Predictions of a model fitted to DFT for materials that may not exist (not calculations).

Q: What does ML-r²SCAN with HSE06's shift give for As0.09P0.05Se0.19S0.67 glass (remark: a learned potential made the glass; this method failed a lab check)?
A: The estimated Tauc-plot optical bandgap is 2.1 eV.

Q: What does ML-r²SCAN with HSE06's shift give for Al0.49Ge0.22Si0.18B0.11O1.7 glass (remark: a learned potential made the glass; this method failed a lab check)?
A: The estimated Tauc-plot optical bandgap is 5.1 eV.

Q: What does ML-r²SCAN with HSE06's shift give for Ti0.36B0.32W0.32O2.16 glass (remark: a learned potential made the glass; this method failed a lab check)?
A: The estimated Tauc-plot optical bandgap is 4.2 eV.

Q: What does ML-r²SCAN with HSE06's shift give for ZrMgOxNy glass (Zr:Mg = 90:10, O:N = 17:83) (remark: a learned potential made the glass; this method failed a lab check)?
A: The estimated Tauc-plot optical bandgap is 2.7 eV.

Task: estimate the ML-r²SCAN with HSE06's shift result for amorphous Al67Y20Si13 oxide (remark: a learned potential made the glass; this method failed a lab check).
Answer: estimated Tauc-plot optical bandgap 6.0 eV

Task: estimate the ML-r²SCAN with HSE06's shift result for Nb0.64Zn0.08S0.28 glass (remark: a learned potential made the glass; this method failed a lab check).
Answer: estimated Tauc-plot optical bandgap 2.9 eV

Task: estimate the ML-r²SCAN with HSE06's shift result for Si0.29Te0.71 glass (remark: a learned potential made the glass; this method failed a lab check).
Answer: estimated Tauc-plot optical bandgap 1.1 eV

Q: What does ML-r²SCAN with HSE06's shift give for Hf0.44Ge0.27Si0.15Nb0.14O2.07 glass (remark: a learned potential made the glass; this method failed a lab check)?
A: The estimated Tauc-plot optical bandgap is 4.7 eV.

Q: What does ML-r²SCAN with HSE06's shift give for amorphous Zr85Al15 oxynitride with 17% N (remark: a learned potential made the glass; this method failed a lab check)?
A: The estimated Tauc-plot optical bandgap is 3.8 eV.

Task: estimate the ML-r²SCAN with HSE06's shift result for AlYLaOxNy glass (Al:Y:La = 70:17:13, O:N = 50:50) (remark: a learned potential made the glass; this method failed a lab check).
Answer: estimated Tauc-plot optical bandgap 4.0 eV

Q: What does ML-r²SCAN with HSE06's shift give for amorphous Zn50Sn26W24 oxide (remark: a learned potential made the glass; this method failed a lab check)?
A: The estimated Tauc-plot optical bandgap is 3.6 eV.

Q: What does ML-r²SCAN with HSE06's shift give for Al0.04Ge0.25Sb0.3Te0.41 glass (remark: a learned potential made the glass; this method failed a lab check)?
A: The estimated Tauc-plot optical bandgap is 0.4 eV.

Q: What does ML-r²SCAN with HSE06's shift give for AlSrLaOxNy glass (Al:Sr:La = 73:19:8, O:N = 89:11) (remark: a learned potential made the glass; this method failed a lab check)?
A: The estimated Tauc-plot optical bandgap is 5.0 eV.

Q: What does ML-r²SCAN with HSE06's shift give for Pb0.23As0.54Se0.23 glass (remark: a learned potential made the glass; this method failed a lab check)?
A: The estimated Tauc-plot optical bandgap is 0.8 eV.

Q: What does ML-r²SCAN with HSE06's shift give for amorphous K40P30Si30 oxide (remark: a learned potential made the glass; this method failed a lab check)?
A: The estimated Tauc-plot optical bandgap is 6.5 eV.

Task: estimate the ML-r²SCAN with HSE06's shift result for amorphous Si71Al24Na5 oxide (remark: a learned potential made the glass; this method failed a lab check).
Answer: estimated Tauc-plot optical bandgap 6.8 eV